orthorhombic AcHO (Pnma, No. 62), missing actinium atom (VAc), in the growth that favours it most / ML-r²SCAN with HSE06 band edges (remark: further charges may be stable) / formation energy with Fermi level at valence band top (charge -1) 6.56 eV
xenotime-type AsHoO4, silicon-on-arsenic substitution (SiAs), in the growth that favours it most / ML-r²SCAN with HSE06 band edges (remark: further charges may be stable) / formation energy with Fermi level at valence band top (charge -1) 3.20 eV
tetragonal BO12Te3Y (P-4m2, No. 115), hydrogen in an interstitial position (H_i), in the growth that favours it most / ML-r²SCAN with HSE06 band edges (remark: further charges may be stable) / formation energy with Fermi level at valence band top (charge -1) 4.32 eV
FeAs4 (P21/c), C on As's site, in the growth that favours it most / ML-r²SCAN with HSE06 band edges (remark: further charges may be stable) / formation energy with Fermi level at valence band top (charge -1) 3.61 eV
AcCl3 (P63/m), Mg on Ac's site, in the growth that favours it most / ML-r²SCAN+rVV10 with HSE06 band edges (remark: further charges may be stable) / formation energy with Fermi level at valence band top (charge -1) 4.17 eV
hexagonal Se2W (P63/mmc, No. 194), vanadium-on-tungsten substitution, in the growth that favours it most / ML-r²SCAN+rVV10 with HSE06 band edges (remark: further charges may be stable) / formation energy with Fermi level at valence band top (charge -1) 0.59 eV
orthorhombic Ca3Ga2P4 (Pnnm, No. 58), missing gallium atom (VGa), in the growth that favours it most / ML-r²SCAN+rVV10 with HSE06 band edges (remark: further charges may be stable) / formation energy with Fermi level at valence band top (charge -1) 2.82 eV
monoclinic CaCu2GeO2Se2 (C2, No. 5), missing selenium atom (VSe), in the growth that favours it most / ML-r²SCAN+rVV10 with HSE06 band edges (remark: further charges may be stable) / formation energy with Fermi level at valence band top (charge -1) 3.01 eV
trigonal As2Mg2Sr (P-3m1, No. 164), fluorine-on-arsenic substitution (FAs), in the growth that favours it most / ML-r²SCAN+rVV10 with HSE06 band edges (remark: further charges may be stable) / formation energy with Fermi level at valence band top (charge -1) 4.21 eV
CaAlCrO4 (P21/m), N on O's site, in the growth that favours it most / ML-r²SCAN with HSE06 band edges (remark: further charges may be stable) / formation energy with Fermi level at valence band top (charge -1) 4.36 eV
Ag2TaNbO6 (P21212), Ti on Nb's site, in the growth that favours it most / ML-r²SCAN with HSE06 band edges (remark: further charges may be stable) / formation energy with Fermi level at valence band top (charge -1) 1.39 eV
monoclinic HfMg2O4 (C2/m, No. 12), copper in an interstitial position (Cu_i), in the growth that favours it most / ML-r²SCAN with HSE06 band edges (remark: further charges may be stable) / formation energy with Fermi level at valence band top (charge -1) 7.69 eV
orthorhombic In5O12Pr3 (Pmna, No. 53), interstitial praseodymium (Pr_i), in the growth that favours it most / ML-r²SCAN with HSE06 band edges (remark: further charges may be stable) / formation energy with Fermi level at valence band top (charge -1) 9.80 eV
rhombohedral LiNbO3 (R-3, No. 148), missing niobium atom (VNb), in the growth that favours it most / ML-r²SCAN with HSE06 band edges (remark: further charges may be stable) / formation energy with Fermi level at valence band top (charge -1) 7.53 eV
orthorhombic O3Sc2 (Pbcn, No. 60), interstitial oxygen (O_i), in the growth that favours it most / ML-r²SCAN with HSE06 band edges (remark: further charges may be stable) / formation energy with Fermi level at valence band top (charge -1) 5.41 eV
triclinic KLi3S4Si (P-1, No. 2), missing sulfur atom (VS), in the growth that favours it most / ML-r²SCAN+rVV10 with HSE06 band edges (remark: further charges may be stable) / formation energy with Fermi level at valence band top (charge -1) 5.66 eV